formula  symmetry  case  method  remark  result
hexagonal ordered Zr2.5Ti0.5P2Rh2  P6_3/m  -  ML-DFT (r2SCAN)  -  predicted electronic band gap 0.00 eV
Al2PI2Cl  I-42d  -  ML-PBE0  -  predicted electronic band gap 4.00 eV
monoclinic Mn4OF8(010)  Cc  from the bulk band edges  ML-r2SCAN+rVV10  -  IP 6.30 eV
KTaO3/Ba0.5Pb0.5TiO3 on SrZr0.5Sn0.5O3(001)  -  -  an ML model of a dielectric-dependent hybrid + spin-orbit coupling  this method failed a lab check  band offset VBM(first layer) − VBM(second layer) -0.66 eV
Ni (100)/monolayer PdSe2  -  -  ML-r2SCAN+rVV10 with HSE06 band edges  this method failed a lab check  barrier height ΦBn 1.03 eV
Hf (0001)/X2 oxyorthosilicate-structured Y2SiO5 (−111) stack  -  -  ML-r2SCAN+rVV10  this method failed a lab check  ideal work of separation (W_sep) 1.74 J m⁻²
MgS0.375Se0.625/In0.25Al0.625Ga0.125As on GaAs(001)  -  -  ML-HSE06 + spin-orbit coupling  this method failed a lab check  band offset VBM(first layer) − VBM(second layer) -1.81 eV
AgRe/Al2O3  -  -  ML-DFT (r2SCAN)  a learned potential made the glass  unrelaxed Wad 0.61 J m⁻²